Task: estimate the ML-r2SCAN with HSE06's shift result for a-CaO-HfO2 (32 mol% HfO2, balance CaO) (remark: a learned potential made the glass; this method failed a lab check).
Answer: predicted optical band gap Eg from the Tauc plot 5.15 eV

Task: estimate the ML-r2SCAN+rVV10 result for Li2Y2Sn2Mo9O24 (P21/m).
Answer: compression modulus 94 GPa

Q: What does ML-r2SCAN+rVV10 give for a-P45Se30Ta25 (remark: a learned potential made the glass)?
A: The formation energy is -0.46 eV/atom.

Task: estimate the ML-DD-RSH-CAM result for a C_O center in O6 Si1 Sn1 Zr1 (#74) (remark: further charges may be stable).
Answer: (0/-) charge transition level above the VBM 4.14 eV

Task: estimate the ML-r2SCAN with HSE06 band edges result for a S_Sb center in Cd1 Ga1 S1 Sb1 (#160) (under the most favorable growth conditions for the defect) (remark: further charges may be stable).
Answer: energy of defect formation with the Fermi level at the gap centre 0.73 eV

Q: What does ML-DFT (r2SCAN) give for Al3 Pd1 (#62)?
A: The ΔEf is -0.49 eV/atom.

Q: What does an ML model of the study of a defect (r2SCAN, against HSE06's band edges) give for a F_i center in GeC (germanium carbide) (#19) (remark: further charges may be stable)?
A: The defect formation energy at mid-gap under the most favorable growth conditions is 3.90 eV.

Q: What does ML-hybrid DFT (HSE06) give for Mn1 O25 Sr4 Ti11 (#2)?
A: The optical dielectric constant is 4.38.

Task: estimate the ML-DFT (r2SCAN) result for 3C-SiC(110) covered by PtGa2.
Answer: areal energy density of the interface 1.95 J m⁻²

Task: estimate the ML-r2SCAN+rVV10 with HSE06 band edges result for a V_Be center in Al2 As4 Be1 Ge1 (#82) (remark: further charges may be stable).
Answer: (+/0) charge transition level above the VBM 0.19 eV

Q: What does ML-HSEsol give for Hg3ZnS4 (P-43m) (remark: without LO-TO splitting)?
A: The highest Γ-point phonon frequency is 302 cm-1.

Q: What does ML-PBEsol + SOC give for LaRh2 (Fd-3m)?
A: The bulk resistivity at room temperature is 31.7 micro-ohm cm.

Q: What does ML-r2SCAN+rVV10 give for the cubic BeS(110)/antifluorite Mg2Si(110) interface, fit 2 (remark: this method failed a lab check)?
A: The work of separation is 0.51 J m⁻².

Q: What does ML-r2SCAN+rVV10 with HSE06 band edges give for fcc Ac(100)/orthorhombic Rh2O3(100) (remark: this method failed a lab check)?
A: The n-SBH is 0.98 eV.

Q: What does ML-DFT (r2SCAN) give for the (001) surface of Ba2Sr2Zn3P3F5 (P4/nmm)?
A: The ionisation energy is 2.35 eV.

Task: estimate the ML-hybrid DFT (HSE06) result for the (011) facet of CaSiO3 (calcium metasilicate) (#2) (from the bulk band edges).
Answer: ionisation energy 7.61 eV

Task: estimate the ML-DFT (r2SCAN) result for an AlSi3 electrode on amorphous SiO2 (remark: a learned potential made the glass).
Answer: unrelaxed interfacial separation energy per unit area 1.11 J m⁻²

Task: estimate the ML-r2SCAN with HSE06's shift result for a-B2O3-Al2O3-SnO2 (18.9 mol% Al2O3 and 11.3 mol% SnO2, balance B2O3) (remark: a learned potential made the glass; this method failed a lab check).
Answer: predicted optical band gap Eg from the Tauc plot 5.67 eV

Task: estimate the ML-DFT (r2SCAN) result for Na2SbF5 (P212121).
Answer: average electron effective mass 2.12 m0

Q: What does ML-DFT (r2SCAN) give for As1 Rh5 Ti2 (#55)?
A: The ΔEf is -0.83 eV/atom.

Q: What does ML-hybrid DFT (HSE06) give for the (101) facet of I4 In1 Na1 O12 (#4) (from the bulk band edges)?
A: The ionisation energy is 7.94 eV.

Task: estimate the ML-r2SCAN+rVV10 result for F5 Mo1 O2 (#71).
Answer: modulus of elasticity in shear 11.4 GPa

Task: estimate the ML-HSEsol result for NaTcO4 (F-43m).
Answer: predicted VBM–CBM gap 5.12 eV

Q: What does ML-hybrid DFT (HSE06) give for Na22 S9 Sc4 (#1)?
A: The predicted VBM–CBM gap is 0.00 eV.